Surrogate-model predictions

ZnSe(110)/CoAsS(010) was studied in ML-estimated r2SCAN+rVV10, where its separation work equals 0.67 J m⁻². Within ML-estimated r2SCAN+rVV10, Fm-3m VN(100) on P63/mmc PtSb(10-10) is found to have a separation work of 0.89 J m⁻². PtAl(110)/Zr₅Si₃(101̄0) was studied in ML-estimated r2SCAN+rVV10, where its separation work equals 3.95 J m⁻². Within ML-estimated r2SCAN+rVV10, TbZn(110)/Hf₂Si(211) is found to have a separation work of 2.72 J m⁻². Within ML-estimated r2SCAN+rVV10, Mg(0001)/Cr₅B₃(101) is found to have a separation work of 2.95 J m⁻². Within ML-estimated r2SCAN+rVV10, VNi₃(101)/KDyS₂(0001) (remark: this method failed a lab check: work of separation) is found to have a separation work of 0.55 J m⁻². Fm-3m LiF(100) on Immm CsS(010) was studied in ML-estimated r2SCAN+rVV10, where its separation work equals 0.17 J m⁻². Within ML-estimated r2SCAN+rVV10, W₂C(111)/Tm(0001) is found to have a separation work of 3.98 J m⁻². Fd-3m LiGa(110) on Im-3m Fe(100) was studied in ML-estimated r2SCAN+rVV10, where its separation work equals 2.9 J m⁻². Cmcm Zr3AlN(001) on Im-3m Ta(110) was studied in ML-estimated r2SCAN+rVV10, where its separation work equals 3.7 J m⁻². PtGe₂(010)/TiB(101) was studied in ML-estimated r2SCAN+rVV10, where its separation work equals 3.58 J m⁻². Within ML-estimated r2SCAN+rVV10, trigonal SiO₂(101̄0)/SrMnO₃(111) is found to have a separation work of 3.11 J m⁻².